Estimated by a model fitted to DFT

Crystal  Functional  Remark  Interfacial work of separation [J/m²]
MgCu2-type ScNi2 (110)/face-centered cubic Al (110) junction  ML-estimated r2SCAN+rVV10  -  4.4
R-3m RbLuSe2(0001) on R-3m KNdS2(0001)  ML-estimated r2SCAN+rVV10  -  1.2
P63/mmc Ti(0001) on Fd-3m Si(110)  ML-estimated r2SCAN+rVV10  this method failed a lab check: work of separation  3.9
hexagonal LiPd (10-11)/hexagonal Hf (10-11) junction  ML-estimated r2SCAN+rVV10  -  3.1
rhombohedral TlBiTe2 (0001)/trigonal Nd2O2Se (0001) junction  ML-estimated r2SCAN+rVV10  -  0.3